These calculated values have been blurred a little, so none is exact.

If you need the n-type Schottky barrier height for monolayer GaS on TaN(110) (remark: the sheet didn't stay whole; this method failed a lab check: a barrier's change between two contacts, against spectra), approximate r2SCAN+rVV10 with HSE06 band edges gives 1.05 eV.
Result for Fm-3m NbN(100) on I-42m Cu2CdGeTe4(001) (remark: this method failed a lab check: a barrier's change between two metals on one substrate), approximate r2SCAN+rVV10 with HSE06 band edges level, n-type Schottky barrier height: 0.0 eV.
The approximate r2SCAN+rVV10 with HSE06 band edges prediction for the n-type Schottky barrier height of a CuAl(001)/Sr2ZnN2(001) Schottky contact (remark: this method failed a lab check: a barrier's change between two metals on one substrate) is 1.5 eV.
Here the n-type Schottky barrier height for a Nb3Sn(110)/TeO3(01-12) Schottky contact (remark: this method failed a lab check: a barrier's change between two metals on one substrate) is given by approximate r2SCAN+rVV10 with HSE06 band edges as about -0.06 eV.
Approximate r2SCAN+rVV10 with HSE06 band edges puts the n-type Schottky barrier height for Cu(111) on KMgF3(110) (cubic perovskite structure) at about 3.28 eV.
Question: For the WC–Ge(111) interface (remark: this method failed its lab check), what is the n-type Schottky barrier height in approximate r2SCAN with HSE06 band edges? Answer: about 0.3 eV.
